Rough figures, taken from calculations and perturbed at random.

Method: approximate r2SCAN+rVV10; property: work of adhesion W_adh for rigid separation; structure: 1L h-BN on a NiSi₂(111) electrode; value: 0.3 J m-2.
If approximate HSE06 is used for a Si_Sc-Si_Sc pair in cubic scandium oxide (Ia-3, No. 206), the resulting metastable (2+/+) level's depth below the conduction band minimum is about 1.15 eV.
[approximate HSE06+SOC] The valence band lineup (InAs₀.₈₇₅Sb₀.₁₂₅ measured from In₀.₀₆₂₅Ga₀.₉₃₇₅Sb) for the InAs₁₋ₓSbₓ (x = 0.125)/InₓGa₁₋ₓSb (x = 0.0625) interface on InAs(110) is about -0.32 eV.
The predicted (4+/3+) level's depth below the conduction band minimum for N on O's site next to N on O's site in monoclinic HfO2 (P21/c), using approximate HSE06, is about 4.1 eV.
In the approximate r2SCAN description of the Si₀.₅Ge₀.₅/Si(001) heterostructure with an interfacial Ge or Si atom replaced by Be (0.84×10¹⁴ per cm²) (remark: the alloy is an ordered stand-in), the interface segregation energy with respect to a bulk-like site in Si₀.₅Ge₀.₅ is about 0.09 eV.
Here the diffusion activation energy for v_Nb-mediated Si_Nb diffusion in bcc niobium is given by approximate r2SCAN as 3.1 eV.
The entry for boron in hexagonal close-packed cobalt at 500 K records the approximate r2SCAN ΔE_seg (deepest site) as about -1.3 eV.
Modelling the Si₀.₅Ge₀.₅/Si(111) heterostructure with an interfacial Ge or Si atom replaced by Te (1.95×10¹⁴ per cm²) (remark: the alloy is an ordered stand-in) with approximate HSE06, one finds that the ΔE for impurity transfer (bulk Si → bulk Si₀.₅Ge₀.₅) is 0.16 eV.
Evaluating the binding energy of the complex (> 0 is attractive) for n-type limit, EF = Ec for Al on La's site next to Sr on La's site in hexagonal La2O3 (P-3m1) with approximate HSE06 gives -0.52 eV.
The approximate r2SCAN number for the migration barrier ΔEm in all three dimensions (upper limit) of La migration by the interstitial mechanism in GeO2 (P3121, α-quartz, charge +3) is 2.2 eV.
The short answer is that the approximate r2SCAN migration barrier ΔEm in all three dimensions (upper limit) for Fe hopping between interstitial positions in ordered crystalline IGZO (q=+2, unpaired electrons: 4) is 3.6 eV.
For a system consisting of a v_O-Sc_Hf pair in ordered Hf₀.₅Zr₀.₅O₂ (Pc, No. 7, an ordered alloy), the approximate HSE06 (2-/3-) level's depth below the conduction band minimum is 0.73 eV.
Density functional theory with approximate r2SCAN+rVV10 with HSE06 band edges puts the EF − Ev at the interface for a film of Zn(0001) on cubic HfO₂(111) (remark: this method failed a lab check: a barrier's change between two metals on one substrate) at about 4.1 eV.
When the P_Si defect with 1 Ge and 3 Si in its coordination shell at site 1 in plane 3 of the Si₀.₅Ge₀.₅/a-Ti₀.₅₀(Si,Ge)0.50 junction (wide sample 10) is treated with approximate r2SCAN (Ansatz, on VASP's structure), the electron barrier height shift is about -0.39 eV.
Note that the approximate r2SCAN energy barrier for three-dimensional migration for v_Ta-mediated Mg_Ta diffusion in bcc tantalum is 0.84 eV.
For Cd dissolved in Rh at 700 K, the ΔE_seg (deepest site) expected from approximate r2SCAN is -1.0 eV.
When a SnSe₂/BiTeI heterobilayer (remark: this method failed a lab check: barrier for holes) is treated with approximate r2SCAN+rVV10 with HSE06 band edges, the valence band lineup (BiTeI measured from SnSe₂) is about -0.35 eV.
